Estimated by a model fitted to DFT

| formula | space group | case | functional | migration barrier [eV] |
|---|---|---|---|---|
| α-Al2O3 | - | vacancy-mediated Re_Al (V_Al partner) with charge +1 | ML-r2SCAN | 3.18 |
| SiC | F-43m | interstitial Ta diffusion, 3C, charge +5 | estimated HSE06 | 3.27 |